# Machine-learning estimates

ML-DFT-r2SCAN run on iron nickel gallium germanide Fe₄Ni₈GaGe₃ (R-3m, no. 166) finished: minimum plasma frequency = 4.61 eV
ML-DFT-r2SCAN run on K₂Na₄Al₃Zn₃Se₁₂ (Cmme, no. 67) finished: minimum plasma frequency = 0.35 eV
ML-DFT-r2SCAN run on Nb₂CrFe intermetallic (P4/mmm, no. 123) finished: minimum plasma frequency = 4.76 eV
ML-DFT-r2SCAN run on Pt₂CuGa intermetallic (I4/mmm, no. 139) finished: minimum plasma frequency = 6.26 eV
ML-DFT-r2SCAN run on Ta2PtSi (Amm2) finished: minimum plasma frequency = 2.84 eV
ML-DFT-r2SCAN run on NiGaAl4 (I41/amd) finished: minimum plasma frequency = 5.46 eV
ML-DFT-r2SCAN run on NaZrIrRhS₆O₈ (P4₂nm, no. 102) finished: minimum plasma frequency = 0.07 eV
ML-DFT-r2SCAN run on Sr₄TaCu intermetallic (C2/c, no. 15) finished: minimum plasma frequency = 1.25 eV